Estimated by a model fitted to DFT

| crystal | space group | case | functional | binding energy (positive if they attract) (Fermi level at the host's own trapped hole's level) [eV] |
|---|---|---|---|---|
| HfZrO4 | Pc | Y on Zr's site next to interstitial O, an ordered alloy | surrogate hybrid DFT (HSE06) | 0.61 |